Calculated results with some random noise added

Calculations on the vacancy–aluminum complex (V(C)–Al(Si)) in 4H-SiC with approximate DFT-HSE06 yield an E_b for Al(Si)⁻ + V(C)⁺ → (Al(Si)–V(C))⁰ (positive means attraction) of 1.36 eV.